# A fitted model's guesses

ML-r²SCAN with HSE06 band edges run on InP3/InP(100) Schottky contact (remark: this method failed a lab check) finished: electron barrier = 0.36 eV
ML-DFT-r2SCAN run on MgZrTc2 (111) surface (Fm-3m, No. 225) finished: surface energy = 1.76 J/m²
ML-DFT-r2SCAN run on YZrAg (021) surface (Cmcm, No. 63) finished: surface energy = 1.36 J/m²
ML-DFT-r2SCAN run on Y5Ag4Au (P4/mmm) finished: plasma frequency = 4.79 eV
ML-DFT-r2SCAN run on Y2Ir4BiSb3 (P-4m2) finished: plasma frequency = 3.28 eV
ML-DFT-r2SCAN run on Hf2Ir5Cu (Pbam, No. 55) finished: plasma frequency = 4.09 eV
ML-DFT-r2SCAN run on LaPdZnGe2 (Imm2, No. 44) finished: plasma frequency = 4.24 eV
ML-r²SCAN+rVV10 run on ReSbO2F8 (11-2) surface (P2_1/c, No. 14) finished: ionization energy = 10.22 eV
ML-DFT-r2SCAN run on Rh2PtZn3 (P4/mmm, No. 123) finished: formation energy = -0.51 eV per atom
ML-DFT-r2SCAN run on Au2HfGa (Fm-3m), (311) surface finished: work function = 4.42 eV
ML-r²SCAN with HSE06 band edges run on Ti3Ga/In2AsP(110) Schottky contact (remark: this method failed a lab check) finished: electron barrier = -0.13 eV
ML-DFT-r2SCAN run on (ZnO)0.503(SnO2)0.328(Ga2O3)0.093(SiO2)0.077 glass (remark: a learned potential made the glass) finished: static dielectric constant = 13.0